| Formula | Functional | Remark | Density (d) [g/cm³] |
|---|---|---|---|
| amorphous Si73Zr27 oxynitride with 65% N | ML-r2SCAN+rVV10 | a learned potential made the glass | 3.7 |